Output of a DFT surrogate for materials that may not exist (not simulated directly)

[ML-r²SCAN+rVV10] film of cubic ZnSe(110) on monoclinic TaON(100), fit 2: shortest distance across the interface = 2.0 Å
[ML-r²SCAN+rVV10] film of orthorhombic Ag3PSe4(010) on tetragonal PbTiO3(100): shortest distance across the interface = 2.6 Å
[ML-r²SCAN+rVV10] film of cubic CsF(100) on rock-salt MgO(100), fit 2: shortest distance across the interface = 2.2 Å
[ML-r²SCAN+rVV10] film of cubic Mg2Sn(110) on rock-salt TbN(100): shortest distance across the interface = 2.1 Å